Learned estimates of DFT results for possibly hypothetical materials

TaCaO2N (space group Pmmn, #59) by ML-r²SCAN (remark: without LO-TO splitting) => maximum zone-center phonon frequency (no LO-TO splitting) 932 1/cm
In2Mg3Si3O12 (space group Ia-3d, #230) by ML-r²SCAN (remark: without LO-TO splitting) => maximum zone-center phonon frequency (no LO-TO splitting) 1008 1/cm
Sr2Dy3Ni3Sb3Pt2 (space group P212121, #19) by ML-r²SCAN (remark: without LO-TO splitting) => maximum zone-center phonon frequency (no LO-TO splitting) 213 1/cm
AlTi4C3 (space group P6/mmm, #191) by ML-r²SCAN (remark: without LO-TO splitting) => maximum zone-center phonon frequency (no LO-TO splitting) 705 1/cm
C6H18Cl4P2W (space group P21/c) by ML-r²SCAN+rVV10 (remark: without LO-TO splitting) => maximum zone-center phonon frequency (no LO-TO splitting) 3086 1/cm
Au4Pt5 (space group Cm, #8) by ML-r²SCAN (remark: without LO-TO splitting) => maximum zone-center phonon frequency (no LO-TO splitting) 196 1/cm
Lu6Si4O17 (space group P2/c) by ML-r²SCAN (remark: without LO-TO splitting) => maximum zone-center phonon frequency (no LO-TO splitting) 1086 1/cm
YSb3O9 (space group P21/m, #11) by ML-r²SCAN (remark: without LO-TO splitting) => maximum zone-center phonon frequency (no LO-TO splitting) 824 1/cm
MnHfB2O6 (space group R-3, #148) by ML-r²SCAN+U (remark: without LO-TO splitting) => maximum zone-center phonon frequency (no LO-TO splitting) 1251 1/cm
SnRb2As2 (space group Ibam, #72) by ML-r²SCAN+rVV10 (remark: without LO-TO splitting) => maximum zone-center phonon frequency (no LO-TO splitting) 231 1/cm
SnMgLa2O6 (space group P21/c, #14) by ML-r²SCAN+U (remark: without LO-TO splitting) => maximum zone-center phonon frequency (no LO-TO splitting) 658 1/cm
Al72AsO72N23 (space group P3m1, #156) by ML-r²SCAN (remark: without LO-TO splitting) => maximum zone-center phonon frequency (no LO-TO splitting) 954 1/cm
Sn3Sr2O8 (space group C2/m, #12) by ML-r²SCAN (remark: without LO-TO splitting) => maximum zone-center phonon frequency (no LO-TO splitting) 632 1/cm
NaFeAs2O7 (space group P21/c) by ML-r²SCAN+U (remark: without LO-TO splitting) => maximum zone-center phonon frequency (no LO-TO splitting) 979 1/cm
Pt2Np3MgSr2 (space group Cmcm, #63) by ML-r²SCAN (remark: without LO-TO splitting) => maximum zone-center phonon frequency (no LO-TO splitting) 186 1/cm
CaTeBr6 (space group R-3, #148) by ML-PBE0 (remark: without LO-TO splitting) => maximum zone-center phonon frequency (no LO-TO splitting) 229 1/cm